Neural-network predictions for real and hypothetical materials:

ML-r2SCAN+rVV10 run on AlCuI2 [I-42d], evaluated at temperature T = 300 K finished: phonon thermal diffusivity = 1.33 mm²/s
ML-r2SCAN+rVV10 run on Ga3AgSb2S2 [P-4m2] finished: minimum lattice thermal conductivity = 0.562 W m⁻¹ K⁻¹
ML-r2SCAN+rVV10 run on BiLiRb2Br6 [Fm-3m] finished: hole density-of-states effective mass = 5.6 m₀
ML-r²SCAN run on AuCuSc6S2 [Pnma] finished: cell volume per atom = 19.6 Å3/atom
ML-r2SCAN+rVV10 shifted to the HSE06 gap run on La3CNCl2 [R3m] finished: ordinary refractive index at 589 nm = 2.87
ML-r²SCAN run on CuAg3La [P2_1/m] finished: Q_LSP (−ε′/ε″) at 633 nm = 0.70
ML-r2SCAN with HSE06 band edges run on Sr3Al2P4 [C2/c], C on P's site (remark: further charges may be stable) finished: (0/-1) CTL below the CBM = 1.45 eV
ML-r2SCAN+U shifted to the HSE06 gap run on VCr2SrO6 [Cmc2_1] finished: direct absorption coefficient at 589 nm = 0.0 per μm